Predictions of a model fitted to DFT for materials that may not exist.

ML-r2SCAN+rVV10 with HSE06 band edges run on interface between Re(0001) and WO3(001) finished: electron barrier = 0.2 eV
ML-r²SCAN run on Ag8Ge in I4/mmm, Ge_Ag–Ag_Ge double antisite, charge: 0 finished: energy to exchange two nearby atoms = 0.2 eV
ML-r2SCAN+rVV10 run on Fm-3m AgBr(110) on R-3m SnSb2Te4(0001) (remark: this method failed a lab check) finished: work of separation = 0.4 J/m²
ML-r2SCAN+rVV10 with HSE06 band edges run on Sr2TiO4(001) with a Si(110) overlayer finished: valence offset (film less substrate) = 3.1 eV
ML-r2SCAN+U run on CuNb2S6 in P-1, (101) surface finished: ionization potential = 5.9 eV
ML-r²SCAN run on Ni3Os in contact with ZrO2 (remark: a learned potential made the glass) finished: unrelaxed work of separation = 2.0 J/m²
ML-r²SCAN run on Fe77B17Cu6 amorphous alloy (remark: a learned potential made the glass) finished: formation energy = 0.1 eV/atom
ML-r²SCAN run on Sr2GaGeS5 in Cmc21 finished: bulk modulus = 45 GPa
ML-r²SCAN run on LaAgSbO in P4/nmm finished: predicted band gap = 0.0 eV
ML-r2SCAN+rVV10 with HSE06 band edges run on WC(11-20)/Te(10-10) interface (remark: this method failed a lab check) finished: electron barrier = 0.4 eV
ML-r2SCAN+rVV10 run on In31MoTe16Se32 in Cm, (11-1) surface finished: surface energy = 0.4 J/m²
ML-r2SCAN+rVV10 with HSE06 band edges run on YOCl (yttrium oxychloride) in Pmmn, O-on-Cl antisite defect (O_{Cl}) (remark: further charges may be stable) finished: transition level above valence band (+1/0) = 1.3 eV
ML-HSE run on Sr3Si2As4 in C2/c, Ge on As's site (remark: further charges may be stable) finished: transition level above valence band (0/-1) = 0.8 eV
ML-r²SCAN run on LaSnGe2 in P4/mmm finished: shear modulus = 33 GPa
an ML model of the study of adsorption in HSE06 (starting from r2SCAN+rVV10's structures) run on PbZrO4 in Cmmm, (131) surface finished: adsorption energy of CO by HSE06 = -0.8 eV
ML-r²SCAN run on KRbPaBiO6 in P-1 finished: bulk modulus = 106 GPa